Estimates, from a fitted model

Each compound, then its ML-estimated band gap [eV]
SrMn0.02Cu0.98SeF: 2.68
K3TeBr3I4: 1.76
BiFO2Sr [P4/nmm]: 3.28
InAlRe0.1Te0.9O6: 3.38
Tl2S3: 1.67
K3Cu1.8Au0.2Bi5S10: 0.89
Fe1 Li1 S2: 1.19
Br2 Rb1: 2.64
Be3 Dy2 P4 S16: 3.00
BaCu0.21Li0.79SbSe3: 1.38
Co2 H4 Hg1 K2 O2: 2.37
Al2 Fe1 Se4: 1.93
Cu1.97K0.03PbO2: 1.81
Mg0.99Mn0.01O2H2: 5.84
Tl0.97Na0.03GaS2: 2.75
Sr2Ni0.9Zn0.1TeO6: 3.88
Ga1.92Sn0.08O3: 4.94
Cs4 P3 Te14: 1.29
Al1 O3 Tm1: 7.90
Br6 Cs4 Sm1: 4.79
Cs2Ti0.45Sn0.55I6: 1.04
tetragonal Eu2ZnGe1.6Ti0.4S6O [P-42_1m]: 2.12
Rb2 S4 Sn1 Zn1: 3.01
MgGdTlSe3: 2.05
Mg0.16Ga1.84O3: 5.11
I1 Li3 O4 Re1: 3.39
I1 O7 P5: 4.16
Rb1 Se4 Sr1 V1: 1.46
Sb0.8La0.2SI: 1.90
La0.2Y0.8H3: 2.40
BaCu2Ge0.1Sn0.9Se4: 1.61
Ba4I1.5Br4.5O: 5.28